Surrogate-model predictions

Formula  Space group  Case  Functional  Remark  Result
alpha-quartz SiO2  P3221  one As atom in place of a host Si atom and the Zn_Si substitutional defect side by side  ML-predicted HSE06  shallow levels aren't counted  ε(+1/0) measured down from the conduction band edge 6.92 eV
diamond  -  Si_C substitution next to a C interstitial  ML-HSE06  shallow levels aren't counted  distance of the 0/-1 level below the conduction band 1.97 eV
diamond cubic Si  -  V_Si defect adjacent to an extra N atom between lattice sites  ML-HSE06  shallow levels aren't counted  CBM-referenced depth of ε(0/-1) 0.36 eV
wurtzite GaN  -  La on the Ga sublattice with substitutional P on the N site as its nearest neighbour  ML-HSE06  shallow levels aren't counted  +1/0 thermodynamic level below the CBM 2.55 eV
HfZrO4  Pc  W at a Hf site beside P in place of one Zr atom, an ordered alloy  ML-estimated HSE06  shallow levels aren't counted  E_C − ε(-3/-4) 0.48 eV
zinc-blende GaAs  F-43m  Cl substituting for As beside Be substituting for Ga  surrogate HSE06  shallow levels aren't counted  transition level below conduction band (+1/-1) 0.14 eV
zircon-type HfSiO4  -  Cu on the Hf sublattice paired with W on the Hf sublattice at nearest-neighbour distance  surrogate HSE06  shallow levels aren't counted  distance of the -1/-2 level below the conduction band 3.42 eV
α-Al2O3  -  F_O-Ta_Al pair  ML-estimated HSE06  shallow levels aren't counted  +3/+2 transition level relative to the CBM (downward) 3.98 eV
HfO2  Pca21  single Mg atom replacing Hf paired with P occupying one O site at nearest-neighbour distance  surrogate HSE06  shallow levels aren't counted  ε(+3/+1) measured down from the conduction band edge 3.44 eV
monoclinic ZrO2  P21/c  complex of interstitial iron and interstitial vanadium  estimated HSE06  shallow levels aren't counted  (5+/6+) transition level below the conduction band 4.08 eV
wurtzite AlN  P63mc  nearest-neighbor pair of an Al vacancy and Li substituting for Al  ML-estimated HSE06  shallow levels aren't counted  -1/-2 transition level relative to the CBM (downward) 3.33 eV
4H-SiC  -  Sb on C's site next to interstitial H  ML-predicted HSE06  shallow levels aren't counted  distance of the +2/0 level below the conduction band 1.85 eV